Surrogate-model predictions

At the surrogate hybrid DFT (HSE06) level, a defect pair of Al substituting for Ti and Zr substituting for Ti in anatase (TiO<sub>2</sub>) (remark: shallow levels aren't counted) shows a (0/1−) level relative to the valence band maximum of 0.78 eV.

According to ML-DFT (r2SCAN), Cr migration by the interstitial mechanism in ZrO2 (space group P42/nmc) (tetragonal, charge 0) has a migration barrier of 2.13 eV.

According to ML-estimated hybrid DFT (HSE06), a defect pair of Ge substituting for W and vanadium in an interstitial position in 2H-WSe<sub>2</sub> has an association energy (energy cost of separating the pair) for Fermi level in the middle of the gap of 1.82 eV.

According to estimated hybrid DFT (HSE06), a defect pair of C substituting for O and Ca substituting for Hf in ferroelectric orthorhombic HfO<sub>2</sub> (remark: shallow levels aren't counted) has a (3−/4−) level relative to the valence band maximum of 3.8 eV.